Estimates from a network trained on simulations for possibly hypothetical materials.

Crystal; Symmetry; System; Method; Upper cut-off frequency enclosing 50% of the integrated spectral thermal conductivity κ(ω) [cm⁻¹]
NbS2Br2; C2/m; at 300 K; ML-r2SCAN+rVV10; 42.7
ordered Mg0.5Zn0.5Se; C2, #5; calculated at 300 K; ML-DFT (r2SCAN); 40.0
Sr3Ga2P4; C2/c, #15; calculated at 300 K; ML-DFT (r2SCAN); 40.8
Sr2Pb3O8; C2/m, #12; calculated at 300 K; ML-DFT (r2SCAN); 41.5
Y6TaNbO14; P-1, #2; calculated at 300 K; ML-DFT (r2SCAN); 59.6
Cu2ZnTiSe4; I-42m; at 300 K; ML-DFT (r2SCAN); 29.7
Ba3SrTcO6; R-3c, #167; calculated at 300 K; ML-DFT (r2SCAN); 51.4
ZnNi5As5O14; P1, #1; calculated at 300 K; ML-r2SCAN+U; 43.8
B2TeS2; I41md, #109; calculated at 300 K; ML-DFT (r2SCAN); 50.2
VMoF8; P21/c; at 300 K; ML-r2SCAN+U; 52.4
CaAlO2(OH); P21/c, #14; calculated at 300 K; ML-DFT (r2SCAN); 83.9
HgMgVF6; P-31c, #163; calculated at 300 K; ML-r2SCAN+U; 46.0